Estimates for ideal, clean interfaces

estimated r2SCAN+rVV10 predicts that WC-type ZrTe(10$\bar{1}$0) on an orthorhombic ScGe(010) substrate has an ideal work of separation (W$_{sep}$) of 1.41 J/m^2.

estimated r2SCAN+rVV10 predicts that the Os(0001)/Ni$_2$B(112) interface (remark: this method has passed no lab check, and failed one on pairs that react) has a separation work of 4.82 J/m^2.

estimated r2SCAN+rVV10 gives bcc Cs(100) on an orthorhombic Cu$_2$GeTe$_3$(010) substrate an ideal work of separation (W$_{sep}$) of 1.36 J/m^2.

estimated r2SCAN+rVV10 predicts that cubic BaS(100) on a cubic ZnSe$_2$(100) substrate has an ideal work of separation (W$_{sep}$) of 0.46 J/m^2.

estimated r2SCAN+rVV10 predicts that P42/nmc HfO2(100) on P63mc GaN(11-20) has an ideal work of separation (W$_{sep}$) of 1.64 J/m^2.

estimated r2SCAN+rVV10 predicts that hexagonal Be(0001) on a tetragonal AgAlSe$_2$(110) substrate (remark: this method failed a lab check: work of separation) has an ideal work of separation (W$_{sep}$) of 0.81 J/m^2.

estimated r2SCAN+rVV10 gives CuAu-type NbIr(100) on a Co2Si-type Ni$_2$Ge(100) substrate an ideal work of separation (W$_{sep}$) of 4.53 J/m^2.

estimated r2SCAN+rVV10 gives pyrite CuS$_2$(100) on a tetragonal ZnGa$_2$Te$_4$(100) substrate (remark: this method failed a lab check: work of separation) an ideal work of separation (W$_{sep}$) of 0.28 J/m^2.

estimated r2SCAN+rVV10 predicts that Cu3Au-type NbIr$_3$(110) on a rhombohedral Ga$_2$O$_3$(01$\bar{1}$2) substrate (remark: this method failed a lab check: work of separation) has an ideal work of separation (W$_{sep}$) of 2.5 J/m^2.

estimated r2SCAN+rVV10 gives tetragonal NbAs(001) on a monoclinic Ga$_2$S$_3$(010) substrate (remark: this method failed a lab check: work of separation) an ideal work of separation (W$_{sep}$) of 1.86 J/m^2.

estimated r2SCAN+rVV10 predicts that P63/mmc Cd(0001) on I41/amd BaCu2O2(100) (remark: this method failed a lab check: work of separation) has an ideal work of separation (W$_{sep}$) of 0.92 J/m^2.

estimated r2SCAN+rVV10 predicts that cubic ScAl$_3$(100) on a tetragonal BaTiO$_3$(100) substrate (remark: this method failed a lab check: work of separation) has an ideal work of separation (W$_{sep}$) of 2.41 J/m^2.

estimated r2SCAN+rVV10 predicts that cubic Bi$_2$Sn$_2$O$_7$(110) on a rhombohedral KPrO$_2$(10$\bar{1}$4) substrate has an ideal work of separation (W$_{sep}$) of 1.07 J/m^2.

estimated r2SCAN+rVV10 predicts that Pnma NiGe(001) on Pmn21 Cu2HgSiS4(110) (remark: this method failed a lab check: work of separation) has an ideal work of separation (W$_{sep}$) of 0.88 J/m^2.

estimated r2SCAN+rVV10 predicts that Pnma CaSnO3(100) on P63mc GaN(11-20) has an ideal work of separation (W$_{sep}$) of 1.73 J/m^2.

estimated r2SCAN+rVV10 predicts that cubic RhSi(100) on a tetragonal LaOBr(001) substrate (remark: this method failed a lab check: work of separation) has an ideal work of separation (W$_{sep}$) of 0.37 J/m^2.